Surrogate-model predictions

Nb5Ge3 (211) deposited on CoSn2 (101) was studied in surrogate r²SCAN+rVV10, where its separation work equals 2.46 J/m².

Within surrogate r²SCAN+rVV10, Ta5B6 (010) deposited on TaRu (110) is found to have a separation work of 6.13 J/m².

Within surrogate r²SCAN+rVV10, NbSi2 (10-11) deposited on NaHoS2 (10-11) (remark: this method failed a lab check: work of separation) is found to have a separation work of 1.18 J/m².

Within surrogate r²SCAN+rVV10, ScB2 (10-11) deposited on ZrMo2 (110) is found to have a separation work of 3.98 J/m².

Within surrogate r²SCAN+rVV10, Ti2AlC (0001) deposited on PtSn2 (110) is found to have a separation work of 3.47 J/m².

Gd2BiO2 (001) deposited on LaGa2 (0001) was studied in surrogate r²SCAN+rVV10, where its separation work equals 2.51 J/m².

Within surrogate r²SCAN+rVV10, P42/m La2Pd2O5(100) on P212121 BaSiO3(001) is found to have a separation work of 0.94 J/m².

the Cu3Au (111)/SnO2 (110) interface was studied in surrogate r²SCAN+rVV10 (remark: this method failed a lab check: a work of adhesion's change between two substrates), where its ideal work of separation (W_sep) equals 1.55 J/m².

YIr2 (111) deposited on Pd13Te3 (111) was studied in surrogate r²SCAN+rVV10, where its separation work equals 3.81 J/m².

Pt (111) deposited on GeAsSe (001) was studied in surrogate r²SCAN+rVV10 (remark: this method failed a lab check: work of separation), where its separation work equals 1.42 J/m².

Sr2Nb2O7 (010) deposited on Sr2PdO3 (001) was studied in surrogate r²SCAN+rVV10, where its separation work equals 1.04 J/m².

Within surrogate r²SCAN+rVV10, Pt2Ge3 (100) deposited on IrSi (010) is found to have a separation work of 3.42 J/m².